Estimated by a model fitted to DFT

## Pm-3n W(100) on P-6m2 TaN(10-10)
ML-predicted r²SCAN+rVV10 results
work of separation: 3.71 J/m²

## Fm-3m Cu(111) on Pm-3m ScRh3(110)
ML-predicted r²SCAN+rVV10 results
work of separation: 3.45 J/m²

## Re(0001)/rock salt-type TaN(110) stack
ML-predicted r²SCAN+rVV10 results
remark: this method has passed no lab check, and failed one on pairs that react
work of separation: 4.84 J/m²

## tetragonal Zr3GeO8(101) deposited on cubic Mg2Ge(110)
ML-predicted r²SCAN+rVV10 results
work of separation: 1.83 J/m²